Surrogate-model predictions

surrogate r2SCAN+rVV10 predicts that CdO(100) covered by V2O5(001) has a work of separation of 0.42 J/m².
surrogate r2SCAN+rVV10 gives PtS(101) covered by Ba2ZnBi2(010) a work of separation of 1.21 J/m².
surrogate r2SCAN+rVV10 predicts that BaTe2(101) covered by HfGe2(010) (remark: this method failed a lab check: work of separation) has a work of separation of 1.24 J/m².
surrogate r2SCAN+rVV10 gives P4/nmm ZrSiS(001) on Im-3m Cr(100) a work of separation of 1.46 J/m².